Predictions of a model fitted to DFT for possibly hypothetical materials (not simulated directly).

## single-layer GeSe in contact with Fe (110)
ML-r2SCAN+rVV10 with HSE06 band edges results
remark: this method failed a lab check
Φ_Bn: 1.00 eV

## single-layer SnSe2 in contact with Os (10-10)
ML-r2SCAN+rVV10 with HSE06 band edges results
remark: this method failed a lab check
Φ_Bn: 0.39 eV